Neural-network predictions:

Within an ML model of a dielectric-dependent hybrid + spin-orbit coupling, the BaTiO₃/SrₓCa₁₋ₓZrO₃ (x = 0.5) heterojunction grown on BiScO₃(001) (remark: this method failed a lab check) is found to have a CBO (Sr₀.₅Ca₀.₅ZrO₃ − BaTiO₃) of 1.97 eV.
the β-Al₁.₂₅In₀.₂₅Ga₀.₅O₃/β-AlₓIn₁₋ₓGaO₃ (x = 0.75) heterojunction grown on β-AlIn₀.₂₅Ga₀.₇₅O₃(001) was studied in an ML model of a dielectric-dependent hybrid + spin-orbit coupling (remark: this method failed a lab check), where its CBO (β-Al₀.₇₅In₀.₂₅GaO₃ − β-Al₁.₂₅In₀.₂₅Ga₀.₅O₃) equals -0.22 eV.
Within an ML model of a dielectric-dependent hybrid + spin-orbit coupling, the β-Al₀.₂₅In₀.₅Ga₁.₂₅O₃/β-Al₁.₂₅In₀.₅Ga₀.₂₅O₃ heterojunction grown on β-Ga₂O₃(−201) (remark: this method failed a lab check) is found to have a CBO (β-Al₁.₂₅In₀.₅Ga₀.₂₅O₃ − β-Al₀.₂₅In₀.₅Ga₁.₂₅O₃) of 0.67 eV.
Within an ML model of a dielectric-dependent hybrid + spin-orbit coupling, the β-(AlₓIn₁₋ₓ)₂O₃ (x = 0.75)/β-AlₓIn₁₋ₓGaO₃ (x = 0.5) heterojunction grown on β-Ga₂O₃(010) (remark: this method failed a lab check) is found to have a CBO (β-Al₀.₅In₀.₅GaO₃ − β-Al₁.₅In₀.₅O₃) of -0.93 eV.
the β-AlInₓGa₁₋ₓO₃ (x = 0.25)/β-(AlₓIn₁₋ₓ)₂O₃ (x = 0.75) heterojunction grown on β-Ga₂O₃(001) was studied in an ML model of a dielectric-dependent hybrid + spin-orbit coupling (remark: this method failed a lab check), where its CBO (β-Al₁.₅In₀.₅O₃ − β-AlIn₀.₂₅Ga₀.₇₅O₃) equals 0.27 eV.
the β-Al₀.₂₅In₀.₂₅Ga₁.₅O₃/β-(InₓGa₁₋ₓ)₂O₃ (x = 0.25) heterojunction grown on β-AlGaO₃(−201) was studied in an ML model of a dielectric-dependent hybrid + spin-orbit coupling (remark: this method failed a lab check), where its CBO (β-In₀.₅Ga₁.₅O₃ − β-Al₀.₂₅In₀.₂₅Ga₁.₅O₃) equals -0.33 eV.
the LaAlₓIn₁₋ₓO₃ (x = 0.25)/BaₓSr₁₋ₓTiO₃ (x = 0.5) heterojunction grown on SrSnO₃(001) was studied in an ML model of a dielectric-dependent hybrid + spin-orbit coupling (remark: this method failed a lab check), where its CBO (Ba₀.₅Sr₀.₅TiO₃ − LaAl₀.₂₅In₀.₇₅O₃) equals -1.96 eV.
CaSnO3/BiScO3 on SrZr0.75Sn0.25O3(001) was studied in an ML model of a dielectric-dependent hybrid + spin-orbit coupling (remark: this method failed a lab check), where its CBO (BiScO₃ − CaSnO₃) equals 0.45 eV.
Within an ML model of a dielectric-dependent hybrid + spin-orbit coupling, the β-(AlₓGa₁₋ₓ)₂O₃ (x = 0.25)/β-Al₁.₂₅In₀.₂₅Ga₀.₅O₃ heterojunction grown on β-Al₀.₂₅Ga₁.₇₅O₃(001) (remark: this method failed a lab check) is found to have a CBO (β-Al₁.₂₅In₀.₂₅Ga₀.₅O₃ − β-Al₀.₅Ga₁.₅O₃) of 0.27 eV.
Within an ML model of a dielectric-dependent hybrid + spin-orbit coupling, the CaSnO₃/BaₓCa₁₋ₓTiO₃ (x = 0.5) heterojunction grown on Ba₀.₅Sr₀.₅Zr₀.₂₅Ge₀.₇₅O₃(001) (remark: this method failed a lab check) is found to have a CBO (Ba₀.₅Ca₀.₅TiO₃ − CaSnO₃) of -0.70 eV.
Within an ML model of a dielectric-dependent hybrid + spin-orbit coupling, Ba0.5Ca0.5HfO3/LaScO3 on BaSnO3(001) (remark: this method failed a lab check) is found to have a CBO (LaScO₃ − Ba₀.₅Ca₀.₅HfO₃) of 0.57 eV.
the LaGaₓSc₁₋ₓO₃ (x = 0.75)/LaScO₃ heterojunction grown on SrHf₀.₅Ti₀.₅O₃(001) was studied in an ML model of a dielectric-dependent hybrid + spin-orbit coupling (remark: this method failed a lab check), where its CBO (LaScO₃ − LaGa₀.₇₅Sc₀.₂₅O₃) equals -0.14 eV.
Within an ML model of a dielectric-dependent hybrid + spin-orbit coupling, the β-(AlₓGa₁₋ₓ)₂O₃ (x = 0.25)/β-(AlₓGa₁₋ₓ)₂O₃ (x = 0.625) heterojunction grown on β-Al₁.₅In₀.₅O₃(010) (remark: this method failed a lab check) is found to have a CBO (β-Al₁.₂₅Ga₀.₇₅O₃ − β-Al₀.₅Ga₁.₅O₃) of 0.82 eV.
the K₀.₅Ag₀.₅Nb₀.₅Sb₀.₅O₃/SrTiO₃ heterojunction grown on Ba₀.₅Sr₀.₅Zr₀.₂₅Ti₀.₇₅O₃(001) was studied in an ML model of a dielectric-dependent hybrid + spin-orbit coupling (remark: this method failed a lab check), where its CBO (SrTiO₃ − K₀.₅Ag₀.₅Nb₀.₅Sb₀.₅O₃) equals -0.43 eV.
Within an ML model of a dielectric-dependent hybrid + spin-orbit coupling, Ba0.5Pb0.5HfO3/KNbO3 on LaIn0.5Lu0.5O3(001) (remark: this method failed a lab check) is found to have a CBO (KNbO₃ − Ba₀.₅Pb₀.₅HfO₃) of -1.94 eV.
the β-Al₁.₂₅In₀.₂₅Ga₀.₅O₃/β-(AlₓGa₁₋ₓ)₂O₃ (x = 0.75) heterojunction grown on β-In₂O₃(−201) was studied in an ML model of a dielectric-dependent hybrid + spin-orbit coupling (remark: this method failed a lab check), where its CBO (β-Al₁.₅Ga₀.₅O₃ − β-Al₁.₂₅In₀.₂₅Ga₀.₅O₃) equals 0.36 eV.
the CaSnO₃/K₀.₅Ag₀.₅Nb₀.₇₅Sb₀.₂₅O₃ heterojunction grown on YInO₃(001) was studied in an ML model of a dielectric-dependent hybrid + spin-orbit coupling (remark: this method failed a lab check), where its CBO (K₀.₅Ag₀.₅Nb₀.₇₅Sb₀.₂₅O₃ − CaSnO₃) equals -0.95 eV.
the LaScO₃/CaZrₓSn₁₋ₓO₃ (x = 0.5) heterojunction grown on BaTiO₃(001) was studied in an ML model of a dielectric-dependent hybrid + spin-orbit coupling (remark: this method failed a lab check), where its CBO (CaZr₀.₅Sn₀.₅O₃ − LaScO₃) equals -0.23 eV.
Within an ML model of a dielectric-dependent hybrid + spin-orbit coupling, the NaSbO₃/LaGaO₃ heterojunction grown on CaTi₀.₇₅Ge₀.₂₅O₃(001) (remark: this method failed a lab check) is found to have a CBO (LaGaO₃ − NaSbO₃) of 2.81 eV.
the BaₓSr₁₋ₓTiO₃ (x = 0.5)/BaₓCa₁₋ₓTiO₃ (x = 0.5) heterojunction grown on NdGaO₃(001) was studied in an ML model of a dielectric-dependent hybrid + spin-orbit coupling (remark: this method failed a lab check), where its CBO (Ba₀.₅Ca₀.₅TiO₃ − Ba₀.₅Sr₀.₅TiO₃) equals 0.00 eV.
Within an ML model of a dielectric-dependent hybrid + spin-orbit coupling, the KₓNa₁₋ₓTaO₃ (x = 0.5)/LaGaₓSc₁₋ₓO₃ (x = 0.75) heterojunction grown on KTa₀.₅Nb₀.₅O₃(001) (remark: this method failed a lab check) is found to have a CBO (LaGa₀.₇₅Sc₀.₂₅O₃ − K₀.₅Na₀.₅TaO₃) of 2.64 eV.
Within an ML model of a dielectric-dependent hybrid + spin-orbit coupling, the PbHfO₃/KTaₓNb₁₋ₓO₃ (x = 0.25) heterojunction grown on KNbO₃(001) (remark: this method failed a lab check) is found to have a CBO (KTa₀.₂₅Nb₀.₇₅O₃ − PbHfO₃) of -0.80 eV.
Within an ML model of a dielectric-dependent hybrid + spin-orbit coupling, PbTiO3/Sr0.5Ca0.5Zr0.75Ti0.25O3 on BaZr0.75Ti0.25O3(001) (remark: this method failed a lab check) is found to have a CBO (Sr₀.₅Ca₀.₅Zr₀.₇₅Ti₀.₂₅O₃ − PbTiO₃) of 1.04 eV.
SrHf0.5Ti0.5O3/LaScO3 on KNbO3(001) was studied in an ML model of a dielectric-dependent hybrid + spin-orbit coupling (remark: this method failed a lab check), where its CBO (LaScO₃ − SrHf₀.₅Ti₀.₅O₃) equals 1.68 eV.